These calculated values have been blurred a little, so none is exact.

The value we adopt for the approximate HSE energy change on moving the impurity from the interior of GaN to the interior of In<sub>0.25</sub>Ga<sub>0.75</sub>N of an interstitial chlorine atom at the interface of In<sub>0.25</sub>Ga<sub>0.75</sub>N grown on (0001)-oriented GaN (2.85×10¹⁴ cm⁻²) is about -0.8 eV.
Q: What is the approximate r²SCAN partition energy ΔE<sub>part</sub> (Si<sub>0.5</sub>Ge<sub>0.5</sub> − Si) for substitutional Bi on Ge or Si sites at the Si<sub>0.5</sub>Ge<sub>0.5</sub>/Si(001) interface (1.69×10¹⁴ cm⁻²) (remark: the alloy is an ordered stand-in)? A: 0.08 eV.
Using approximate HSE, we find that the partition energy ΔE<sub>part</sub> (Si<sub>0.75</sub>Ge<sub>0.25</sub> − Si) for Br as an interstitial at the interface of Si0.75Ge0.25 on Si(110) (1.19×10¹⁴ per cm²) (remark: another sort of site lies lower; the alloy is an ordered stand-in) is -0.04 eV.
The approximate HSE result for the energy change on moving the impurity from the interior of GaAs to the interior of In<sub>0.5</sub>Ga<sub>0.5</sub>P of Ge in place of Ga or In at the interface of In0.5Ga0.5P on GaAs(001) (1.56×10¹⁴ per cm²) is 0.14 eV.
For magnesium occupying germanium or silicon sites at the interface of silicon grown on (001)-oriented Si<sub>0.75</sub>Ge<sub>0.25</sub> (1.66×10¹⁴ cm⁻²) (remark: the alloy is an ordered stand-in), the dopant energy in bulk Si relative to bulk Si<sub>0.75</sub>Ge<sub>0.25</sub> at the approximate r²SCAN level of theory is about 0.20 eV.
Approximate HSE puts the energy change on moving the impurity from the interior of GaN to the interior of In<sub>0.25</sub>Ga<sub>0.75</sub>N for an interstitial chlorine atom at the interface of In<sub>0.25</sub>Ga<sub>0.75</sub>N grown on (0001)-oriented GaN (2.85×10¹⁴ cm⁻²) at -0.84 eV.
Applied to the Ge/Si<sub>0.25</sub>Ge<sub>0.75</sub>(001) heterojunction with an interfacial Ge or Si atom replaced by Al (1.59×10¹⁴ cm⁻²) (remark: the alloy is an ordered stand-in), approximate r²SCAN gives the dopant energy in bulk Ge relative to bulk Si<sub>0.25</sub>Ge<sub>0.75</sub> as -0.19 eV.
With approximate HSE, the partition energy ΔE<sub>part</sub> (Si<sub>0.75</sub>Ge<sub>0.25</sub> − Si) for Br as an interstitial at the interface of Si0.75Ge0.25 on Si(001) (1.69×10¹⁴ per cm²) (remark: the alloy is an ordered stand-in) is about -0.22 eV.
Here the dopant energy in bulk Ge relative to bulk Si<sub>0.25</sub>Ge<sub>0.75</sub> for the Ge/Si<sub>0.25</sub>Ge<sub>0.75</sub>(001) heterojunction with an interfacial Ge or Si atom replaced by Bi (1.59×10¹⁴ cm⁻²) (remark: the alloy is an ordered stand-in) is given by approximate HSE as 0.0 eV.
We report the approximate HSE partition energy ΔE<sub>part</sub> (in Ge relative to in Si) for Cu as an interstitial at the interface of Ge on Si(110) (1.59×10¹⁴ per cm²) (remark: another sort of site lies lower) as 0.3 eV.
